Surrogate-model predictions

compound & space group & case & theory & remark & result \\
\hline
sapphire (Al2O3) & - & beryllium replacing an aluminum atom next to scandium in place of one aluminum atom & ML-predicted HSE06 & shallow levels aren't counted & transition level above valence band (0/-1) 1.29 eV \\
zircon-type HfSiO4 & - & Mo substituting for Hf paired with a Ta atom occupying a Hf site & ML-HSE06 & shallow levels aren't counted & ε(+3/+2) above the valence band maximum 2.21 eV \\
polar orthorhombic HfO2 & - & nearest-neighbour configuration of a single Na interstitial and N at an interstitial site & surrogate HSE06 & shallow levels aren't counted & position of the 0/-1 level above the VBM 5.74 eV \\
bixbyite In2O3 & - & substitutional Zr on the In sublattice beside Ca in place of one In atom & estimated HSE06 & shallow levels aren't counted & ε(+1/0) above the valence band maximum 0.32 eV \\
wurtzite AlN & - & Mn occupying one Al site paired with Hf at a site normally held by Al at nearest-neighbour distance & ML-HSE06 & shallow levels aren't counted & (+2/+1) level measured from the valence band maximum 0.76 eV \\
β-Ga2O3 & - & Lu on Ga's site next to Ti on Ga's site & estimated HSE06 & shallow levels aren't counted & transition level above valence band (+1/0) 3.59 eV \\
wurtzite ZnO & - & Li_i defect directly beside Nb at a site normally held by Zn & estimated HSE06 & shallow levels aren't counted & +2/+1 charge-state transition energy above the VBM 2.51 eV \\
alpha-quartz GeO2 & - & nearest-neighbour pair of a single Lu atom replacing Ge and a single Al atom replacing Ge & surrogate HSE06 & shallow levels aren't counted & +1/0 charge-state transition energy above the VBM 1.28 eV \\
4H-SiC & - & Ga atom occupying a C site next to a H interstitial & surrogate HSE06 & shallow levels aren't counted & transition level above valence band (+1/0) 0.55 eV \\
wurtzite GaN & P63mc & vacancy on the N site beside Mo at a Ga site & estimated HSE06 & shallow levels aren't counted & position of the 0/-1 level above the VBM 2.95 eV \\
rutile (TiO2) & - & Ga_Ti-La_Ti complex & surrogate HSE06 & shallow levels aren't counted & thermodynamic charge transition level (-1/-2) from the valence band 0.72 eV \\
zinc-blende BN & - & Hf replacing a B atom beside substitutional Ge on the B sublattice & ML-HSE06 & shallow levels aren't counted & thermodynamic charge transition level (+2/+1) from the valence band 4.01 eV \\
low quartz (SiO2) & - & first-neighbour pair formed by a single Cu interstitial and the Sr_Si substitutional defect & ML-HSE06 & shallow levels aren't counted & 0/-1 thermodynamic level (from VBM) 2.92 eV \\
CaF2 & Fm-3m & Br on F's site next to Si on Ca's site & estimated HSE06 & shallow levels aren't counted & transition level above valence band (+2/0) 6.55 eV \\
cuprite (Cu2O) & - & Y on Cu's site next to Zr on Cu's site & ML-HSE06 & shallow levels aren't counted & transition level for +2/+1 relative to the VBM 0.89 eV \\
zinc-blende ZnSe & F-43m & nearest-neighbour configuration of F at an interstitial site and the C_Se substitutional defect & ML-predicted HSE06 & shallow levels aren't counted & transition level above valence band (-2/-3) 1.73 eV \\
monoclinic ZrO2 & P21/c & single As atom replacing O with a single N atom replacing O as its nearest neighbour & ML-predicted HSE06 & shallow levels aren't counted & transition level above valence band (+1/0) 2.77 eV \\
zinc-blende GaAs & - & complex of a Fe interstitial and a Ni interstitial & surrogate HSE06 & shallow levels aren't counted & +1/0 thermodynamic level (from VBM) 0.75 eV \\
Hf0.5Zr0.5O2 in hafnia's polar orthorhombic form, with Hf and Zr in alternate (001) planes & - & single H interstitial paired with substitutional P on the Hf site at nearest-neighbour distance & ML-estimated HSE06 & shallow levels aren't counted & transition level for 0/-1 relative to the VBM 4.94 eV \\
sphalerite (ZnS) & - & complex of Ag occupying one Zn site and the Nb-on-Zn substitution at nearest-neighbour separation & surrogate HSE06 & shallow levels aren't counted & position of the +1/0 level above the VBM 0.26 eV \\
C & Fd-3m & Zn on C's site next to interstitial vanadium (V, which isn't a vacancy) & surrogate HSE06 & shallow levels aren't counted & E(2+/+) - E$_{VBM}$ 0.3 eV \\
c-silicon & - & vanadium substitutional adjacent to a Zn substitutional & ML-predicted HSE06 & shallow levels aren't counted & transition level above valence band (0/-1) 0.3 eV \\
zinc-blende GaP & - & complex of Ta on the Ga site and a vacancy on the Ga site & ML-predicted HSE06 & shallow levels aren't counted & 0/-1 level relative to the VBM 0.72 eV \\
InGaZnO4 & P2/m & Be replacing an In atom paired with an O vacancy, an ordered alloy & ML-predicted HSE06 & shallow levels aren't counted & transition level above valence band (+2/+1) 0.18 eV \\